# ML estimates for known or invented materials (not calculations)

P-3m1 MgBe2N2(10-11) on P-4m2 InGaSb2(001) [zincblende (100)] by ML-r²SCAN+rVV10 with HSE06 band edges -> VBM of the film relative to the substrate -1.61 eV
Fm-3m MgO(100)/F-43m AlP(110) interface by ML-r²SCAN+rVV10 with HSE06 band edges -> VBM of the film relative to the substrate -2.00 eV
P42/nmc HfO2(100)/C2/c SrGeO3(10-1) interface by ML-r²SCAN+rVV10 with HSE06 band edges -> VBM of the film relative to the substrate 0.62 eV
P213 FeSi(100)/Pm-3m BaSnO3(100) interface by ML-r²SCAN+rVV10 with HSE06 band edges -> VBM of the film relative to the substrate 2.10 eV
P-4m2 AlGaAs2(112) [zincblende (110)] on Pmn21 Ag3AsS4(010) by ML-r²SCAN+rVV10 with HSE06 band edges -> VBM of the film relative to the substrate 0.62 eV
Pnma CaZrO3(100)/R-3m KDyS2(10-14) interface by ML-r²SCAN+rVV10 with HSE06 band edges (remark: 4f levels left out) -> VBM of the film relative to the substrate -1.95 eV
Fd-3m C(110)/Ia-3 Dy2O3(110) interface by ML-r²SCAN+rVV10 with HSE06 band edges (remark: 4f levels left out) -> VBM of the film relative to the substrate 1.51 eV
I-42d CuGaS2(101)/I41/a BaMoO4(101) interface by ML-r²SCAN+rVV10 with HSE06 band edges -> VBM of the film relative to the substrate 2.75 eV
P-3m1 MgCl2(0001)/P42/mnm TiO2(110) interface by ML-r²SCAN+rVV10 with HSE06 band edges -> VBM of the film relative to the substrate -0.77 eV
Pnma YF3(010)/R-3m RbSmS2(0001) interface by ML-r²SCAN+rVV10 with HSE06 band edges (remark: 4f levels left out) -> VBM of the film relative to the substrate -7.25 eV
R-3m KTbS2(10-11)/I-42d CuInTe2(110) interface by ML-r²SCAN+rVV10 with HSE06 band edges (remark: 4f levels left out) -> VBM of the film relative to the substrate -1.51 eV
I41/a CaWO4(001) on Pnma Ca3SiO(100) by ML-r²SCAN+rVV10 with HSE06 band edges -> VBM of the film relative to the substrate -5.48 eV